{"compound": "glassy In₀.₅₉Ge₀.₂₄B₀.₁₇O₁.₆₂", "method": "ML-r2SCAN", "remark": "a learned potential made the glass", "ε(0)": 12.4}
{"compound": "Ni₆Sn₂Si", "space_group": "P6̄2m, no. 189", "method": "ML-r2SCAN", "E_form [eV per atom]": -0.22}
{"compound": "ErS contact to Si(111), with segregated As", "method": "ML-r2SCAN with HSE06 band edges", "remark": "this method failed a lab check; 4f levels left out", "Schottky barrier to the conduction band [eV]": 0.45}
{"compound": "Co₃NiCr₈O₁₆", "space_group": "P1, no. 1", "method": "ML-r2SCAN+U", "valence-band hole effective mass [m₀]": 10.3}